Output of a DFT surrogate for real and hypothetical materials (not simulated directly):

## LiGaO$_{2}$(100) (β-NaFeO2 type) covered by CuZn(110)
ML-r²SCAN+rVV10 with HSE06 band edges results
electron barrier: 1.8 eV

## V(110) on TeO2(100) (paratellurite structure)
ML-r²SCAN+rVV10 with HSE06 band edges results
electron barrier: 1.7 eV

## TiO$_{2}$(110) (rutile structure) covered by Y(0001)
ML-r²SCAN+rVV10 with HSE06 band edges results
electron barrier: 0.3 eV

## MgTiO$_{3}$(0001) (ilmenite type) covered by Tl(0001)
ML-r²SCAN+rVV10 with HSE06 band edges results
electron barrier: 1.6 eV

## BeAl$_{2}$O$_{4}$(100) (olivine type) covered by Ta(110)
ML-r²SCAN+rVV10 with HSE06 band edges results
electron barrier: 4.3 eV

## CaMoO$_{4}$(112) (scheelite type) covered by Co(0001)
ML-r²SCAN+rVV10 with HSE06 band edges results
electron barrier: 0.7 eV

## CuPd(110) on BaO-ended BaTiO3(001) (cubic perovskite structure)
ML-r²SCAN+rVV10 with HSE06 band edges results
electron barrier: 2.0 eV

## Nb$_{2}$O$_{5}$(111) (B-type pentoxide type) covered by Y(0001)
ML-r²SCAN+rVV10 with HSE06 band edges results
electron barrier: 0.3 eV

## In$_{2}$O$_{3}$(0001) (corundum structure) covered by Re(0001)
ML-r²SCAN+rVV10 with HSE06 band edges results
electron barrier: -0.4 eV

## CaO(001) (rock salt type) covered by Au(001)
ML-r²SCAN+rVV10 with HSE06 band edges results
electron barrier: 3.4 eV

## Cu(111) on NaTaO3(010) (orthorhombic perovskite structure)
ML-r²SCAN+rVV10 with HSE06 band edges results
electron barrier: 0.6 eV

## KCl(110) (rock salt type) covered by Rh(001)
ML-r²SCAN+rVV10 with HSE06 band edges results
electron barrier: 2.6 eV

## CaF$_{2}$(111) (fluorite type) covered by Hf(0001)
ML-r²SCAN+rVV10 with HSE06 band edges results
electron barrier: 2.6 eV

## LiGaO$_{2}$(100) (β-NaFeO2 type) covered by Pt(001)
ML-r²SCAN+rVV10 with HSE06 band edges results
electron barrier: 2.2 eV

## Cu(111) on Zr-ended SrZrO3(010) (orthorhombic perovskite structure)
ML-r²SCAN+rVV10 with HSE06 band edges results
electron barrier: 2.1 eV

## Ta(110) on Li3PO4(110) (lithiophosphate structure)
ML-r²SCAN+rVV10 with HSE06 band edges results
electron barrier: 3.6 eV

## BeAl$_{2}$O$_{4}$(101) (olivine type) covered by Co(0001)
ML-r²SCAN+rVV10 with HSE06 band edges results
electron barrier: 4.6 eV

## Ag(111) on TiO2-ended SrTiO3(001) (cubic perovskite structure)
ML-r²SCAN+rVV10 with HSE06 band edges results
electron barrier: 0.3 eV

## TeO$_{2}$(100) (paratellurite type) covered by TiAl(101)
ML-r²SCAN+rVV10 with HSE06 band edges results
electron barrier: 1.6 eV

## Sb(0001) on YAlO3(010) (orthorhombic perovskite structure)
ML-r²SCAN+rVV10 with HSE06 band edges results
electron barrier: 3.7 eV

## ZnO(10−10) (wurtzite type) covered by Cd(0001)
ML-r²SCAN+rVV10 with HSE06 band edges results
electron barrier: 0.0 eV

## Sr-terminated SrHfO$_{3}$(010) (orthorhombic perovskite type) covered by AgMg(110)
ML-r²SCAN+rVV10 with HSE06 band edges results
electron barrier: 2.2 eV

## Mo(110) on La2SiO5(100) (X1 oxyorthosilicate structure)
ML-r²SCAN+rVV10 with HSE06 band edges results
electron barrier: 2.1 eV

## BN(0001) (layered boron nitride structure) covered by Ga(010)
ML-r²SCAN+rVV10 with HSE06 band edges results
electron barrier: 3.5 eV

## Ta$_{2}$O$_{5}$(110) (B-type pentoxide type) covered by RuAl(110)
ML-r²SCAN+rVV10 with HSE06 band edges results
electron barrier: 1.6 eV

## AgMg(110) on Ta2O5(100) (B-type pentoxide structure)
ML-r²SCAN+rVV10 with HSE06 band edges results
electron barrier: 0.5 eV

## Au(001) on Ta3N5(110) (pseudobrookite structure)
ML-r²SCAN+rVV10 with HSE06 band edges results
electron barrier: 0.6 eV

## BaWO$_{4}$(001) (scheelite type) covered by TiAl(101)
ML-r²SCAN+rVV10 with HSE06 band edges results
electron barrier: 1.4 eV

## ZrO$_{2}$(001) (baddeleyite structure) covered by La(111)
ML-r²SCAN+rVV10 with HSE06 band edges results
electron barrier: 0.7 eV

## Hf(0001) on InTaO4(010) (wolframite structure)
ML-r²SCAN+rVV10 with HSE06 band edges results
electron barrier: 1.1 eV

## SnO$_{2}$(100) (rutile type) covered by Sb(0001)
ML-r²SCAN+rVV10 with HSE06 band edges results
electron barrier: -0.6 eV

## C(111) (diamond structure) covered by CuPd(110)
ML-r²SCAN+rVV10 with HSE06 band edges results
electron barrier: 3.9 eV